ML-r2SCAN+rVV10 predicts that amorphous Al₂₇N₁₇Zr₅₆ (density 2.732 g/cm³) (remark: a learned potential made the glass) has an E_form of -0.57 eV atom⁻¹.
ML-r2SCAN+rVV10 predicts that amorphous AlCaOxNy (Al:Ca = 59:41, O:N = 27:73) (remark: a learned potential made the glass) has an E_form of -1.83 eV atom⁻¹.
ML-r2SCAN+rVV10 predicts that amorphous Hf₅₂S₁₇Se₂₁Ta₁₀ (remark: a learned potential made the glass) has an E_form of -0.92 eV atom⁻¹.
ML-r2SCAN+rVV10 gives amorphous Al₀.₃₉Nb₀.₃₈La₀.₁₇Si₀.₀₆O₁.₉₁ (remark: a learned potential made the glass) an E_form of -3.17 eV atom⁻¹.
ML-r2SCAN+rVV10 gives amorphous Si63Zr33B4 oxide (remark: a learned potential made the glass) an E_form of -3.14 eV atom⁻¹.
ML-r2SCAN+rVV10 gives amorphous C₀.₇₁Si₀.₁₇N₀.₁₂ (density 3.176 g/cm³) (remark: a learned potential made the glass) an E_form of 0.35 eV atom⁻¹.
ML-r2SCAN+rVV10 gives amorphous HfGeOxNy (Hf:Ge = 68:32, O:N = 50:50) (remark: a learned potential made the glass) an E_form of -2.18 eV atom⁻¹.
ML-r2SCAN gives amorphous Fe₇₆Mg₂₃N₁ (remark: a learned potential made the glass) an E_form of 0.12 eV atom⁻¹.